The (010) surface of Ac2C (space group Pnnm) was studied in ML-r²SCAN, where its mean of the two principal surface stresses (tension positive) equals 0.65 N/m.

The (100) surface of LaAl2Fe8Co6Ni (space group Cmcm) was studied in ML-r²SCAN, where its mean of the two principal surface stresses (tension positive) equals 1.51 N/m.

Within ML-r²SCAN, FeGd₅NbS₈Y₅(101̄1) (space group R3̄m) is found to have a mean of the two principal surface stresses (tension positive) of 0.56 N/m.

Within ML-r²SCAN, Na₃O(101̄0) (space group R32) is found to have a mean of the two principal surface stresses (tension positive) of 0.23 N/m.

Within ML-r²SCAN, the (110) surface of SmCs2O4 (space group C2/c) is found to have a mean of the two principal surface stresses (tension positive) of 0.36 N/m.

The (131) surface of SrAgIn2 (space group Cmcm) was studied in ML-r²SCAN, where its mean of the two principal surface stresses (tension positive) equals 0.74 N/m.

The (10-1) surface of Hf5Mn3 (space group P1) was studied in ML-r²SCAN, where its mean of the two principal surface stresses (tension positive) equals 0.95 N/m.

Within ML-r²SCAN, Al₄Ca₁₀OW₆(121) (space group Immm) is found to have a mean of the two principal surface stresses (tension positive) of 0.68 N/m.

Within ML-r2SCAN+rVV10, the (100) surface of PdSe2O5 (space group C2/c) is found to have a mean of the two principal surface stresses (tension positive) of 0.17 N/m.

As₄Ba₅P₄(401̄) (space group C2/m) was studied in ML-r²SCAN, where its mean of the two principal surface stresses (tension positive) equals 0.41 N/m.

The (100) surface of Ta5Pd4P4 (space group I4/m) was studied in ML-r²SCAN, where its mean of the two principal surface stresses (tension positive) equals 2.24 N/m.

The (10-10) surface of YPtGe (space group P-62m) was studied in ML-r²SCAN, where its mean of the two principal surface stresses (tension positive) equals 1.48 N/m.